Machine-learning estimates, not calculations

P-3m1 HfTe2(0001) on Im-3m Nb(100) was studied in ML-predicted r2SCAN+rVV10, where its work of separation per unit area equals 1.79 J m-2.
Within ML-predicted r2SCAN+rVV10, Pm-3m AuZn(110) on P-3m1 Pr2O3(0001) (remark: this method failed a lab check: work of separation) is found to have a work of separation per unit area of 1.17 J m-2.
CoSi(111) [P2<sub>1</sub>3]/RbLaO<sub>2</sub>(0001) [R-3m] was studied in ML-predicted r2SCAN+rVV10 (remark: this method failed a lab check: work of separation), where its work of separation per unit area equals 0.65 J m-2.
Within ML-predicted r2SCAN+rVV10, V<sub>3</sub>B<sub>2</sub>(201) [P4/mbm]/LiTl(110) [Pm-3m] is found to have a work of separation per unit area of 2.36 J m-2.
KCuO<sub>2</sub>(010) [Cmcm]/HfSe<sub>2</sub>(0001) [P-3m1] was studied in ML-predicted r2SCAN+rVV10, where its work of separation per unit area equals 0.26 J m-2.
Within ML-predicted r2SCAN+rVV10, Pm-3m RuAl(100) on P63/mmc Ho(10-11) is found to have a work of separation per unit area of 4.69 J m-2.
Within ML-predicted r2SCAN+rVV10, Ir<sub>3</sub>Si(101) [I4/mcm]/YbIn(111) [Pm-3m] is found to have a work of separation per unit area of 3.36 J m-2.
Within ML-predicted r2SCAN+rVV10, Mg(0001) [P6<sub>3</sub>/mmc]/Ta<sub>2</sub>AlC(0001) [P6<sub>3</sub>/mmc] is found to have a work of separation per unit area of 3.55 J m-2.